Neural-network predictions for known or invented materials

## rubidium platinum hydride Rb2PtH3 in C2/c
ML-r2SCAN meta-GGA results
electron effective mass: 0.72 m_e

## CsKAg6Cl8 in P-6
ML-r²SCAN+rVV10 results
electron effective mass: 0.41 m_e

## Ca5ZrSn4B10P4O40 in C2/c
ML-r2SCAN meta-GGA results
electron effective mass: 1.05 m_e

## Pb4As6S13 in C2/m
ML-r²SCAN+rVV10 results
electron effective mass: 0.55 m_e

## scandium calcium palladium oxide Sc2CaPdO6 in P21/c
ML-r2SCAN meta-GGA results
electron effective mass: 2.9 m_e

## HfV(PO4)3 in R3c
ML-HSE06 with spin-orbit coupling where it matters, over all directions results
electron effective mass: 3.8 m_e

## thallium magnesium tin telluride Tl2MgSnTe4 in C2/c
ML-r²SCAN+rVV10 results
electron effective mass: 0.35 m_e

## Cs12GeBr12Cl2 in C2/m
ML-r²SCAN+rVV10 results
electron effective mass: 1.98 m_e

## Tl2Ni(TeO3)2 in R-3m
ML-r2SCAN meta-GGA results
electron effective mass: 0.84 m_e

## rubidium sodium titanium oxide Rb2Na14Ti3O14 in Immm
ML-r2SCAN meta-GGA results
electron effective mass: 0.57 m_e

## AuSeO3 in P-1
ML-r2SCAN meta-GGA results
electron effective mass: 2.47 m_e

## calcium nitride fluoride in Fd-3m
ML-r2SCAN meta-GGA results
electron effective mass: 0.49 m_e